Machine-learning estimates, not calculations

ML-HSE06 predicts that a single N interstitial as a nearest neighbour of a single Ca atom replacing Hf in monoclinic HfO2 (remark: shallow levels aren't counted) has a ε(0/-1) above the valence band maximum of 2.5 eV.
surrogate HSE06 predicts that Cl on O's site next to Ta on Ga's site in β-Ga2O3 has a complex binding energy for total charge +2 of -0.68 eV.
ML-predicted HSE06 predicts that Se on C's site next to Y on Si's site in 4H-SiC [P63mc] has a binding energy (positive if they attract) (Se_C(+2) + Y_Si(0) → Se_C–Y_Si(+2)) of 0.79 eV.
estimated HSE06 gives the first-neighbour pair formed by As substituting for N and the B_Al substitutional defect in wurtzite AlN [P63mc] a binding energy for As_N(+2) + B_Al(0) → As_N–B_Al(+2) of 1.97 eV.
ML-predicted HSE06 gives a nearest-neighbor pair of Sc replacing a B atom and N in place of one B atom in cubic BN a binding energy (positive if they attract) (N_B(-2) + Sc_B(0) → N_B–Sc_B(-2)) of 1.88 eV.
surrogate HSE06 gives a nearest-neighbor pair of a N_i interstitial and an extra, interstitial H atom in α-quartz SiO2 an energy gain upon H_i(+1) + N_i(0) → H_i–N_i(+1) of 1.15 eV.
surrogate HSE06 predicts that Ti migration by the interstitial mechanism in ZnSe [F-43m] (zinc-blende, charge +2) has a kinetic barrier to long-range diffusion of 1.25 eV.
ML-HSE06 gives a nearest-neighbor pair of a Mg_Ti substitution and a B_Ti substitution in anatase TiO2 (remark: shallow levels aren't counted) a (0/-1) level measured from the valence band maximum of 1.09 eV.
ML-estimated HSE06 gives a single Lu atom replacing Al with Zn substituting for Al as its nearest neighbour in corundum (Al2O3) (remark: shallow levels aren't counted) a 0/-1 thermodynamic level (from VBM) of 1.21 eV.
ML-predicted r2SCAN predicts that Hf migration by the vacancy mechanism in GaP [F-43m] (zinc-blende, on Ga's site, paired with a vacancy of Ga, charge -2) has a migration enthalpy of 2.14 eV.
ML-estimated HSE06 gives one Re atom in place of a host Mo atom and Ti substituting for Mo side by side in 2H-MoS2 (remark: shallow levels aren't counted) a 0/-1 thermodynamic level (from VBM) of 0.21 eV.
ML-predicted HSE06 predicts that the first-neighbour pair formed by Nb substituting for Zr and the Ta-on-Zr substitution in monoclinic ZrO2 has a binding energy in the neutral charge state of 0.39 eV.
estimated HSE06 gives beryllium replacing a gallium atom paired with a gallium interstitial in wurtzite GaN (remark: shallow levels aren't counted) a +2/0 level, VBM-referenced of 2.94 eV.
ML-HSE06 gives a missing As atom beside Lu on the Al site in zinc-blende AlAs a pair binding energy at total charge +3 of 0.6 eV.
ML-estimated r2SCAN gives vacancy-mediated H diffusion in NiSi [Pnma] (orthorhombic, on Si's site, paired with a vacancy of Si) a hopping barrier for long-range diffusion of 0.88 eV.
surrogate r2SCAN gives Na migration by the interstitial mechanism in MgO [Fm-3m] (rock-salt, charge +1) a long-range migration barrier of 1.03 eV.
ML-predicted r2SCAN gives I on interstitial sites with charge -1 in BAs [F-43m] (zinc-blende) an energy barrier for diffusion (excluding formation) of 1.68 eV.
ML-estimated r2SCAN predicts that interstitial Ni atoms with charge +1 in La2O3 [P-3m1] (hexagonal) has a migration barrier of 0.66 eV.
ML-estimated HSE06 gives Se substituting O and migrating via a O vacancy carrying total charge +2 in In2O3 (bixbyite) a migration barrier of 2.36 eV.
estimated HSE06 gives an interstitial Cu atom directly beside interstitial N in wurtzite ZnO (remark: shallow levels aren't counted) a +1/0 level relative to the VBM of 1.48 eV.
surrogate HSE06 gives Ge(Sn) diffusing via V(Sn) with charge -4 in SnO2 (rutile) an activation energy for migration of 2.32 eV.
ML-predicted HSE06 gives substitutional Sc on the Si site with substitutional Sc on the Si site as its nearest neighbour in beta-Si3N4 [P63/m] (remark: shallow levels aren't counted) a +1/0 charge-state transition energy above the VBM of 0.13 eV.
ML-estimated HSE06 predicts that a Co atom occupying a Si site paired with a Co atom at an interstitial site in diamond cubic Si has a binding energy with the Fermi level at the valence band's top of 0.25 eV.
surrogate HSE06 gives the Hf_Ga-Si_Ga complex in zinc-blende GaAs a neutral-state association energy of -0.22 eV.
ML-HSE06 predicts that a Ta-for-Ge substitution neighboring a vanadium interstitial defect in rutile GeO2 [P4_2/mnm] (remark: shallow levels aren't counted) has a (+/0) defect level above the top of the valence band of 3.52 eV.
ML-predicted HSE06 gives Si on Ga's site next to Y on Zn's site in InGaZnO4 [P2/m] (an ordered alloy) a binding energy (positive if they attract) (Si_Ga(+1) + Y_Zn(+1) → Si_Ga–Y_Zn(+2)) of -0.16 eV.
ML-estimated HSE06 gives a H interstitial paired with a vanadium interstitial in rhombohedral LaAlO$_{3}$ [R$\bar{3}$c] a pair binding energy (positive means attraction) for (H$_\text{i}$-vanadium$_\text{i}$)$^{2-}$ formed from H$_\text{i}^{-}$ + vanadium$_\text{i}^{-}$ of 0.45 eV.
surrogate r2SCAN gives migration of interstitial B in InGaAs2 [P-4m2] (ordered zinc-blende, charge -1) an activation energy for migration of 0.99 eV.
estimated HSE06 predicts that an extra H atom between lattice sites directly beside the As-on-Si substitution in HfSiO4 [I41/amd] (remark: shallow levels aren't counted) has a transition level for 0/-2 relative to the VBM of 5.36 eV.
ML-estimated HSE06 gives the nearest-neighbour configuration of substitutional Zn on the Be site and one Cr atom in an interstitial position in alpha-BeO (remark: shallow levels aren't counted) a thermodynamic charge transition level (0/-1) from the valence band of 7.85 eV.
estimated HSE06 gives S substituting for O with the Li-on-Y substitution as its nearest neighbour in bixbyite Y2O3 (remark: shallow levels aren't counted) a +4/+2 charge-state transition energy above the VBM of 0.93 eV.
ML-HSE06 predicts that the nearest-neighbour configuration of a single W atom replacing Zn and a single C atom replacing S in zinc-blende ZnS [F-43m] has a binding energy (positive if they attract) (between neutral defects) of 3.62 eV.